Approximate values from a learned model

Calculations on Sn4Fe2GaBa2 [P6_3/mmc] with ML-r²SCAN yield a formation energy with SOC of -0.29 eV atom⁻¹.